{"formula": "a-Co0.53Si0.19B0.28", "xc": "ML-r2SCAN", "remark": "a learned potential made the glass", "gravimetric density [g/cm^3]": 7.08}
{"formula": "amorphous Ta47Al27Bi26 oxide", "xc": "ML-r2SCAN+rVV10", "remark": "a learned potential made the glass", "gravimetric density [g/cm^3]": 7.15}
{"formula": "a-Y0.55K0.45O1.05", "xc": "ML-r2SCAN+rVV10", "remark": "a learned potential made the glass", "gravimetric density [g/cm^3]": 4.08}
{"formula": "amorphous Mo87P13 oxynitride with 77% N", "xc": "ML-r2SCAN+rVV10", "remark": "a learned potential made the glass", "gravimetric density [g/cm^3]": 5.75}
{"formula": "a-Al0.79Sc0.16Hf0.05O1.525", "xc": "ML-r2SCAN+rVV10", "remark": "a learned potential made the glass", "gravimetric density [g/cm^3]": 3.69}
{"formula": "a-Ta0.05Si0.89B0.06", "xc": "ML-r2SCAN", "remark": "a learned potential made the glass", "gravimetric density [g/cm^3]": 4.28}
{"formula": "amorphous Ta56Ga44 oxide", "xc": "ML-r2SCAN+rVV10", "remark": "a learned potential made the glass", "gravimetric density [g/cm^3]": 6.61}
{"formula": "amorphous Si35B24Na24Mo17 oxide", "xc": "ML-r2SCAN+rVV10", "remark": "a learned potential made the glass", "gravimetric density [g/cm^3]": 2.80}
{"formula": "a-Mg24.5Y13.1Hf6.1O56.3", "xc": "ML-r2SCAN+rVV10", "remark": "a learned potential made the glass", "gravimetric density [g/cm^3]": 4.95}
{"formula": "a-Mg0.8Al0.2O1.1", "xc": "ML-r2SCAN+rVV10", "remark": "a learned potential made the glass", "gravimetric density [g/cm^3]": 2.97}
{"formula": "a-HfYOxNy (Hf:Y = 79:21, O:N = 53:47)", "xc": "ML-r2SCAN+rVV10", "remark": "a learned potential made the glass", "gravimetric density [g/cm^3]": 8.97}
{"formula": "amorphous Ca0.69Co0.08B0.23 alloy", "xc": "ML-r2SCAN", "remark": "a learned potential made the glass", "gravimetric density [g/cm^3]": 2.05}
{"formula": "amorphous Mo0.47W0.42Al0.11 alloy", "xc": "ML-r2SCAN", "remark": "a learned potential made the glass", "gravimetric density [g/cm^3]": 13.04}
{"formula": "a-Ge0.45Se0.21S0.34", "xc": "ML-r2SCAN+rVV10", "remark": "a learned potential made the glass", "gravimetric density [g/cm^3]": 3.92}
{"formula": "a-Ni0.23Te0.09Se0.53S0.15", "xc": "ML-r2SCAN+rVV10", "remark": "a learned potential made the glass", "gravimetric density [g/cm^3]": 4.53}
{"formula": "a-Nb0.61B0.25Zr0.14O2.18", "xc": "ML-r2SCAN+rVV10", "remark": "a learned potential made the glass", "gravimetric density [g/cm^3]": 4.00}